Rough figures, taken from calculations and perturbed at random

Interstitial Zr with charge +4 in TiO2 [P42/mnm] (rutile) was studied in approximate HSE06 (remark: In r2SCAN a form with the displaced host atom further from the guest, or the host further rearranged, lies up to 0.5 eV below the lowest compact form), where its migration barrier (along [0 0 1]) equals 1.66 eV. Interstitial Cr with charge +3 in GeO2 (α-quartz, unpaired electrons: 3) was studied in approximate HSE06, where its long-range migration barrier (along [0 0 1]) equals 0.61 eV. The +2 state of interstitially diffusing Zn in Cu2O (cuprite) was studied in approximate r2SCAN (remark: In r2SCAN a form with the displaced host atom further from the guest, or the host further rearranged, lies up to 0.1 eV below the lowest compact form; The lowest form's or the saddle's largest moves, in the smaller cell and then in HSE06, add up to over 0.8 Å, so HSE06's value is less sure), where its migration barrier (in all three dimensions) equals 0.11 eV. Within approximate r2SCAN, the N_S–V_S complex in the -1 charge state in zinc-blende ZnS (remark: The lowest form's or the saddle's largest moves, in the smaller cell and then in HSE06, add up to over 0.8 Å, so HSE06's value is less sure) is found to have an activation energy for migration (in all three dimensions) of 3.67 eV. Mobile interstitial S, q = 0 in GaSb [F-43m] (zinc-blende) was studied in approximate r2SCAN (remark: The final single points moved r2SCAN's barrier by -0.23 eV, so it depends on the k-points, or on which electronic state a run finds), where its diffusion barrier (in all three dimensions) equals 0.85 eV. Within approximate HSE06, Mo interstitial [+2] in Si2N2O [Cmc21] (orthorhombic, unpaired electrons: 4) is found to have an activation energy for migration (along [0 0 1]) of 0.74 eV. Within approximate r2SCAN, O atom at an interstitial site in C54 TiSi2 is found to have a migration energy (along [1 0 0]) of 0.08 eV. Cl in interstitial configuration in the -1 charge state in SnO2 [P42/mnm] (rutile) was studied in approximate HSE06, where its migration barrier (along [0 0 1]) equals 0.25 eV.